Machine-learning estimates, not calculations

With estimated r2SCAN, we obtain for interstitial As diffusion in InGaZnO4 [P2/m] (ordered crystalline, charge +1) a migration barrier of 0.97 eV.
Calculations on the Ti_Hf-Ni_i pair in m-HfO2 with ML-estimated HSE06 (remark: shallow levels aren't counted) yield a ε(-1/-2) − E_V of 5.18 eV.
Calculations on sulfur migration by the interstitial mechanism in Y2O3 [Ia-3] (bixbyite, charge -2) with ML-estimated r2SCAN yield a migration barrier of 1.63 eV.
Calculations on Lu on Si's site next to interstitial H in SiGe, ordered as zinc blende (the real alloy is random) with ML-predicted HSE06 yield a binding energy for all-neutral constituents of 1.58 eV.
Calculations on Mg on Al's site next to Mg on Al's site in θ-Al2O3 [C2/m] with ML-estimated HSE06 (remark: shallow levels aren't counted) yield a +1/0 level, VBM-referenced of 0.22 eV.
With estimated r2SCAN, we obtain for mobile interstitial Pd [+2] in ZnO (wurtzite) a migration barrier of 1.01 eV.
Calculations on interstitial W atoms [+4] in GaN [P63mc] (wurtzite) with estimated r2SCAN yield a diffusion barrier of 1.47 eV.
With ML-estimated r2SCAN, we obtain for Zr in interstitial configuration in charge state +2 in WSe2 [P63/mmc] (bulk 2H) a rate-limiting migration barrier of 1.72 eV.
Calculations on the Fe interstitial and the Cl-on-O substitution side by side in tetragonal rutile SnO2 with estimated HSE06 yield a binding energy (positive if they attract) (Fermi level at the conduction band's bottom) of 0.11 eV.
With ML-HSE06, we obtain for a F_i interstitial next to an O_i interstitial in h-BN [P63/mmc] (remark: shallow levels aren't counted) a position of the 0/-1 level above the VBM of 1.87 eV.
With estimated HSE06, we obtain for the 1NN complex of substitutional Ta on the Mo site with one Ca atom in place of a host Mo atom in 2H-MoS2 [P63/mmc] a neutral complex dissociation energy of 0.46 eV.
Calculations on interstitial K in the first coordination shell of the C_i defect in α-quartz SiO2 with ML-estimated HSE06 yield a binding energy for C_i(+2) + K_i(+1) → C_i–K_i(+3) of -1.31 eV.
With ML-HSE, we obtain for a pair made of a substitutional vanadium impurity at the Si site and a substitutional Be impurity at the Si site in 4H-SiC [P63mc] (remark: shallow levels aren't counted) a transition level above valence band (0/-1) of 0.65 eV.
Calculations on a single Ge atom replacing Ga and Cl at an interstitial site on neighbouring sites in β-Ga2O3 [C2/m] with ML-estimated HSE06 yield a binding energy (positive if they attract) (Ge_Ga(+1) + Cl_i(+1) → Ge_Ga–Cl_i(+2)) of -0.46 eV.
Calculations on Na substituting for Al paired with Na substituting for Al in wurtzite AlN [P63mc] with ML-estimated HSE06 yield a complex binding energy for total charge -4 of -1.86 eV.
With ML-HSE06, we obtain for a single Te atom replacing Ge directly beside one Te atom in place of a host Ge atom in diamond-cubic Ge [Fd-3m] a charge-conserving binding energy for Te_Ge(+2) + Te_Ge(+2) + 2 e⁻ → Te_Ge–Te_Ge(+2) of -0.13 eV.
With estimated HSE06, we obtain for the 1NN complex of Cl at a site normally held by Si with the Bi-on-Si substitution in silicon a reaction energy gain for Bi_Si(0) + Cl_Si(0) → Bi_Si–Cl_Si(0) of 1.62 eV.
With ML-predicted HSE06, we obtain for substitutional Ba on the C site adjacent to Sn on the C sublattice in diamond a neutral binding energy of 4.02 eV.
With ML-r2SCAN, we obtain for the 0 state of mobile interstitial Fe in GaAs [F-43m] (zinc-blende) a rate-limiting migration barrier of 0.56 eV.
With ML-HSE06, we obtain for a complex of Si at a Ga site and a Ta atom occupying a Ga site in In0.5Ga0.5As, with In and Ga in alternate (001) planes (the real alloy is mostly random) (remark: shallow levels aren't counted) a thermodynamic charge transition level (+2/+1) from the valence band of 0.33 eV.
Calculations on the La_Mg substitutional defect as a nearest neighbour of S occupying one O site in rock-salt MgO with ML-estimated HSE06 yield a binding energy for La_Mg(+1) + S_O(0) → La_Mg–S_O(+1) of 0.03 eV.
With estimated HSE06, we obtain for a complex of Ca in place of one In atom and a Hf_In substitution in c-In2O3 a binding energy for Ca_In(0) + Hf_In(+1) → Ca_In–Hf_In(+1) of 0.25 eV.
Calculations on Lu substituting In and migrating via a In vacancy with charge -3 in zinc-blende InP with surrogate HSE06 yield a rate-limiting migration barrier of 1.81 eV.
Calculations on the 1NN complex of Cl at an interstitial site with Si at a site normally held by Zn in sphalerite (ZnS) with estimated HSE06 (remark: shallow levels aren't counted) yield a transition level above valence band (+1/-1) of 2.77 eV.
Calculations on Fe migration by the interstitial mechanism in ZrO2 [P42/nmc] (tetragonal, charge 0) with ML-estimated r2SCAN yield a hopping barrier for long-range diffusion of 1.38 eV.
With ML-HSE06, we obtain for the Ca_Ti-Re_Ti pair in anatase (TiO2) a complex binding energy for total charge +1 of 0.69 eV.
Calculations on the Se-on-As substitution in the first coordination shell of the V_Al defect in zinc-blende AlAs [F-43m] with ML-estimated HSE06 yield a complex binding energy, Se_As(+1) + v_Al(-3) → Se_As–v_Al(-2) of 1.7 eV.
Calculations on interstitial Ca, q = +2 in zinc-blende BAs with surrogate r2SCAN yield a long-range migration barrier of 1.82 eV.
Calculations on the +2 state of Pd on interstitial sites in GeO2 [P42/mnm] (rutile) with ML-estimated r2SCAN yield a long-range migration barrier of 0.94 eV.
Calculations on the nearest-neighbour pair of the O_Si substitutional defect and the N vacancy in orthorhombic Si2N2O with ML-estimated HSE06 yield an energy released by the reaction O_Si(-3) + v_N(-1) → O_Si–v_N(-4) of 1.61 eV.
Calculations on As substituting Co and migrating via a Co vacancy in CoSi2 [Fm-3m] (fluorite-type) with estimated r2SCAN yield an activation energy for migration of 2.88 eV.
With ML-estimated HSE06, we obtain for Al substituting for Si paired with an O_i interstitial in β-Si3N4 a binding energy of the neutral pair of 0.73 eV.